| formula | method | remark | E [GPa] |
|---|---|---|---|
| amorphous SiO2-ZrO2-Li2O (molar ratio 78.9:15.8:5.3) | ML-r2SCAN+rVV10 | a learned potential made the glass | 68 |
| amorphous Ga2O3-SiO2-ZnO (molar ratio 56.2:26.6:17.2) | ML-r2SCAN+rVV10 | a learned potential made the glass | 98 |
| amorphous C71H20Si9 (2.399 g/cm3) | ML-r2SCAN+rVV10 | a learned potential made the glass | 247 |
| amorphous SiO2-SrO-ZnO (molar ratio 60:25:15) | ML-r2SCAN+rVV10 | a learned potential made the glass | 64 |
| amorphous H21N17Si62 (2.137 g/cm3) | ML-r2SCAN+rVV10 | a learned potential made the glass | 92 |
| amorphous Zr0.92Hf0.08O2 | ML-r2SCAN+rVV10 | a learned potential made the glass | 142 |
| amorphous Al2O3-Ta2O5-HfO2-La2O3 (molar ratio 66.7:12:14.8:6.5) | ML-r2SCAN+rVV10 | a learned potential made the glass | 139 |
| amorphous Si44H35Zr21 (2.101 g/cm3) | ML-r2SCAN+rVV10 | a learned potential made the glass | 96 |